SrxCa1−xTiO3 (x = 0.5)/SrxPb1−xTiO3 (x = 0.5) heterostructure, pseudomorphic on LaAlO3(001) by an ML model of a dielectric-dependent hybrid+SOC (remark: this method failed a lab check) -> conduction band step from Sr0.5Ca0.5TiO3 to Sr0.5Pb0.5TiO3 -0.1 eV
β-(InxGa1−x)2O3 (x = 0.25)/β-Al0.5In0.25Ga1.25O3 heterostructure, pseudomorphic on β-Al0.5In0.25Ga1.25O3(−201) by an ML model of a dielectric-dependent hybrid+SOC (remark: this method failed a lab check) -> conduction band step from β-In0.5Ga1.5O3 to β-Al0.5In0.25Ga1.25O3 0.4 eV
YScO3/KTa0.5Nb0.5O3 on Y0.5Bi0.5ScO3(001) by an ML model of a dielectric-dependent hybrid+SOC (remark: this method failed a lab check) -> conduction band step from YScO3 to KTa0.5Nb0.5O3 -3.2 eV
KTaO3/NaNbO3 heterostructure, pseudomorphic on SrTiO3(001) by an ML model of a dielectric-dependent hybrid+SOC (remark: this method failed a lab check) -> conduction band step from KTaO3 to NaNbO3 -0.3 eV
Sr0.5Pb0.5Ti0.25Ge0.75O3/NaNb0.75Sb0.25O3 on LSAT(001) by an ML model of a dielectric-dependent hybrid+SOC (remark: this method failed a lab check) -> conduction band step from Sr0.5Pb0.5Ti0.25Ge0.75O3 to NaNb0.75Sb0.25O3 -0.5 eV
YInO3/BaZr0.5Sn0.5O3 on PbZr0.75Sn0.25O3(001) by an ML model of a dielectric-dependent hybrid+SOC (remark: this method failed a lab check) -> conduction band step from YInO3 to BaZr0.5Sn0.5O3 1.4 eV
SrxPb1−xHfO3 (x = 0.5)/CaSnO3 heterostructure, pseudomorphic on SrTiO3(001) by an ML model of a dielectric-dependent hybrid+SOC (remark: this method failed a lab check) -> conduction band step from Sr0.5Pb0.5HfO3 to CaSnO3 -0.4 eV
β-Al0.5Ga1.5O3/β-Al0.5In0.25Ga1.25O3 on β-Al0.25Ga1.75O3(−201) by an ML model of a dielectric-dependent hybrid+SOC (remark: this method failed a lab check) -> conduction band step from β-Al0.5Ga1.5O3 to β-Al0.5In0.25Ga1.25O3 -0.1 eV
La0.5Y0.5AlO3/BiGaO3 on LaAlO3(001) by an ML model of a dielectric-dependent hybrid+SOC (remark: this method failed a lab check) -> conduction band step from La0.5Y0.5AlO3 to BiGaO3 -2.1 eV
La0.5Bi0.5Sc0.5Y0.5O3/KTa0.25Nb0.75O3 on KTa0.75Sb0.25O3(001) by an ML model of a dielectric-dependent hybrid+SOC (remark: this method failed a lab check) -> conduction band step from La0.5Bi0.5Sc0.5Y0.5O3 to KTa0.25Nb0.75O3 -1.8 eV
SrSnO3/BaZrO3 heterostructure, pseudomorphic on Na0.5Ag0.5TaO3(001) by an ML model of a dielectric-dependent hybrid+SOC (remark: this method failed a lab check) -> conduction band step from SrSnO3 to BaZrO3 1.0 eV
YScO3/SrZrxSn1−xO3 (x = 0.5) heterostructure, pseudomorphic on SrTiO3(001) by an ML model of a dielectric-dependent hybrid+SOC (remark: this method failed a lab check) -> conduction band step from YScO3 to SrZr0.5Sn0.5O3 -0.5 eV